Rough figures, taken from calculations and perturbed at random.

For reference, the approximate r2SCAN+rVV10 work of separation for P63/mmc Hf(0001) on P4mm PbTiO3(100) (remark: this method failed a lab check: work of separation) is about 3.3 J/m².
The short answer is that the approximate r2SCAN+rVV10 work of separation for the thallium(0001)/B-terminated tantalum diboride (0001) interface is 1.37 J/m².
As for hafnium oxide (010) [Pbca] on a calcium tungstate (001) substrate, the work of separation with approximate r2SCAN+rVV10 comes out at about 2.23 J/m².
Going by approximate r2SCAN+rVV10, the work of separation for P6422 TaSi2(10-10) on P4/nmm BiOCl(001) (remark: this method failed a lab check: work of separation) should be about 0.3 J/m².
The approximate r2SCAN+rVV10 functional places the work of separation for I41/amd Sn(100) on P63mc AlN(10-10) (remark: this method failed a lab check: work of separation) at about 1.3 J/m².
Evaluating the work of separation for arsenic telluride (201) on a zinc selenide (110) substrate with approximate r2SCAN+rVV10 gives about 0.1 J/m².
With approximate r2SCAN+rVV10, the work of separation for the lanthanum(001)/titanium nitride (110) interface is 2.86 J/m².
Entry for rhenium(0001) on a lutetium stannate (110) substrate (remark: this method failed a lab check: work of separation): approximate r2SCAN+rVV10 work of separation = 1.32 J/m².
Modelling P-421m AgYTe2(101) on P-3m1 La2O2Se(0001) with approximate r2SCAN+rVV10, one finds that the work of separation is 1.3 J/m².
System: zirconium disulfide (0001) on a tin diselenide (0001) substrate; functional: approximate r2SCAN+rVV10; work of separation: about 0.07 J/m².
The work of separation obtained with approximate r2SCAN+rVV10 for HoHg(100) on a Si$_2$CN$_4$(100) substrate (remark: this method failed a lab check: work of separation) is about 2.72 J/m².
